README: all listed values are machine-learned estimates of what the stated method would give and should not be cited as calculations or measurements. Some random noise has been added.

Within surrogate HSE06, the binding energy (neutral pair relative to its separate neutral parts, positive if bound) for the nearest-neighbour pair of a single Sc interstitial and an extra B atom between lattice sites in GaN (P63mc) comes to 0.94 eV.
The surrogate HSE06 value of the neutral-pair binding energy (positive when the pair is more stable than its separate neutral parts) for substitutional Ca next to an interstitial Fe atom in Ge (Fd-3m) is about 2.2 eV.
Next is one Co atom in an interstitial position added to a single BV defect in germanium (remark: all defects neutral), where surrogate HSE06 puts the binding energy of the added interstitial at 3.67 eV.
The full dissociation energy (cost of separating the cluster into a vacancy and individual dopants, all neutral) obtained with surrogate HSE06 for a complex of one vacancy and two N on adjoining lattice sites in germanium is about 3.6 eV.
System: an interstitial Fe atom held at a complex of one vacancy and two Bi on adjoining lattice sites in Si; functional: surrogate HSE06; interstitial binding energy (relative to the existing neutral cluster and a distant neutral interstitial, positive if bound): about 2.0 eV.
With exchange and correlation described by surrogate r2SCAN, the segregation energy (negative when the best interface site is more stable than a site inside the semiconductor) for the ScAg/Si(110) heterointerface hosting an extra W atom between lattice sites (remark: an idealized interface) is -2.9 eV.
Property: neutral complex binding energy; system: SiGe with Cd at a site normally held by Ge sitting right next to one Cd atom in place of a host Si atom; surrogate HSE06 value: about 0.8 eV.
System: an interstitial Zn atom placed at the Y3Si5-on-Ge(001) interface (remark: an idealized interface); functional: surrogate r2SCAN; segregation energy per dopant atom: -2.7 eV.
With the surrogate r2SCAN functional, the relaxed separation energy per unit area for delafossite-type PtCoO2(01-12) covered first with H at a coverage of 1/4 ML and then with Ir(111) (remark: not checked against measurements) works out to 1.71 J/m2.
Within the surrogate r2SCAN approximation, the interfacial dopant segregation energy for Ga on the Si sublattice sitting between the amorphous Ga2O3 film and the Si3Ge(001) surface (remark: an idealized interface; a learned potential made the glass) takes the value 0.5 eV.
For the nearest-neighbour configuration of a single O vacancy and Pd on the Sn sublattice in SnO2, the pair stabilization energy (energy saved by combining two neutral defects into a neutral complex) expected from surrogate HSE06 is 2.5 eV.
For interstitial Ta at the interface that Ge(111) forms with TiGe2 (C54) (remark: an idealized interface), surrogate r2SCAN gives the bulk-to-interface segregation energy as about -3.22 eV.
The surrogate HSE06 neutral complex binding energy for a defect pair in ZnO (P63mc) with the Na interstitial next to an interstitial Ta atom is 0.6 eV.
